Estimates, from a fitted model

For each compound: ML-estimated band gap [electron volts]; ML-estimated atomic volume [Å³]; ML-estimated Debye temperature [kelvin]; ML-estimated high-frequency dielectric constant
Bi1.6In2.4Si3S6O6 [R-3, #148] is 2.68 19.14 280 4.9
CsPbBr1.3Cl1.7 is 2.66 36.5 130 3.9
Zn0.9Bi0.1O is 2.91 12.47 370 4.1
RbNb3(SiO6)2 is 3.78 13.89 470 3.9
KBe2P3O10 [C2/c] is 7.89 12.73 510 2.3
Tl3SbSe3 is 1.26 29.5 110 11
LiNb0.97Ta0.03F6 is 6.51 13.64 300 2.2
Na2Zr0.9Hf0.1F6 [P2_1/c, #14] is 8.67 13.31 370 2.0
Na3Nd3Ga4S12 is 3.03 22.9 260 5.3
Fe3Se8 is 0.80 19.21 310 16
Sr2ZnTe3 is 2.10 32.7 190 6.7
potassium hexabromohafnate is 3.90 32.8 140 3.1
Fe1.9228Bi0.0392V0.0228O3 is 2.17 10.33 550 6.6
K0.9Cs0.1I is 5.83 45.4 120 2.7
Na4GeSe4 is 2.47 25.9 200 4.3
CaCu3InS4 is 1.87 20.0 280 6.3